Predictions of a model fitted to DFT for possibly hypothetical materials (not first-principles results).

At the ML-r²SCAN level, Sr5Ge2P in I4/mcm shows a ρ·λ of 615 ×10⁻¹⁶ Ω m².
At the ML-r²SCAN level, PtAuIn2 in P-3m1 shows a ρ·λ of 10 ×10⁻¹⁶ Ω m².
According to ML-r²SCAN, Ti10GaSb5 in I422 has a ρ·λ of 24 ×10⁻¹⁶ Ω m².
At the ML-r²SCAN level, ZrRuAl5 in P4/mmm shows a ρ·λ of 14 ×10⁻¹⁶ Ω m².
According to ML-r²SCAN, Hf3Mo2Pd in P4/mmm has a ρ·λ of 9 ×10⁻¹⁶ Ω m².
According to ML-r²SCAN, Sr6Ge2N in P21/c has a ρ·λ of 246 ×10⁻¹⁶ Ω m².
At the ML-r²SCAN level, Pd2InSn in Imma shows a ρ·λ of 15 ×10⁻¹⁶ Ω m².
At the ML-r²SCAN level, Mg2Ru4InSn in P4_2/mcm shows a ρ·λ of 8 ×10⁻¹⁶ Ω m².